Properties predicted by machine learning for real and hypothetical materials (not calculations):

ML-r2SCAN and HSE06 run on orthorhombic cesium ozonide (Imm2, orthorhombic) finished: hydrostatic d coefficient magnitude = 2.92 pC/N
ML-r²SCAN run on tetragonal CaSb2F8 (I422, tetragonal) finished: hydrostatic d coefficient magnitude = 0.00 pC/N
ML-r²SCAN run on monoclinic calcium pyrovanadate (P21, monoclinic) finished: hydrostatic d coefficient magnitude = 3.09 pC/N
ML-r2SCAN+U and HSE06 run on SrMnIrO6 (P312) finished: hydrostatic d coefficient magnitude = 0.00 pC/N
ML-r2SCAN and HSE06 run on monoclinic Ge(IO3)2 (P21, monoclinic) finished: hydrostatic d coefficient magnitude = 34.23 pC/N
ML-r²SCAN run on orthorhombic Ca2Y2O5 (Ima2, orthorhombic) finished: hydrostatic d coefficient magnitude = 1.31 pC/N
ML-r2SCAN+U and HSE06 run on monoclinic Ba11Mn21VCrO37 (Pm, monoclinic) finished: hydrostatic d coefficient magnitude = 1.49 pC/N
ML-r²SCAN run on Cd2ZnS3 (Cmc21) finished: hydrostatic d coefficient magnitude = 0.44 pC/N
ML-r²SCAN run on tetragonal Ag2MgTiS4 (I-4, tetragonal) finished: hydrostatic d coefficient magnitude = 0.06 pC/N
ML-r2SCAN+U and HSE06 run on tetragonal K2VO(Ta2O7) (P4bm, tetragonal) finished: hydrostatic d coefficient magnitude = 11.81 pC/N
ML-r²SCAN run on cubic BaSrMgWO6 (F-43m, cubic) finished: hydrostatic d coefficient magnitude = 0.28 pC/N
ML-r2SCAN+rVV10 and r2SCAN run on rhombohedral thallium arsenic selenide (R3m, rhombohedral) finished: hydrostatic d coefficient magnitude = 13.41 pC/N
ML-r²SCAN run on trigonal BaTl6Zn18Si3S28 (P3, trigonal) finished: hydrostatic d coefficient magnitude = 2.20 pC/N
ML-r²SCAN run on trigonal MgBeSeS (P3m1, trigonal) finished: hydrostatic d coefficient magnitude = 0.53 pC/N
ML-r2SCAN+rVV10 and r2SCAN run on cubic ordered Mg0.25Zn0.75S (P-43m, cubic) finished: hydrostatic d coefficient magnitude = 0.01 pC/N
ML-r²SCAN run on hexagonal sodium thiocyanate (P63mc, hexagonal) finished: hydrostatic d coefficient magnitude = 1.63 pC/N